Ba<sub>5</sub>Bi<sub>3</sub>F [I4/mcm, tetragonal] by ML-r2SCAN => mean electron effective mass 0.39 electron masses
amorphous Al38Si31Cu31 oxide by ML-r²SCAN+rVV10 (remark: a learned potential made the glass) => density 3.33 g/cm³
RaBiO<sub>2</sub>(NO<sub>3</sub>) [Cm, monoclinic] by ML-r2SCAN (remark: without LO-TO splitting) => highest zone-center phonon frequency 1437 cm⁻¹
C<sub>9</sub>H<sub>7</sub>ClN<sub>2</sub>S<sub>2</sub> [P2<sub>1</sub>, monoclinic] by ML-r²SCAN+rVV10 => hole mass 6.9 m_e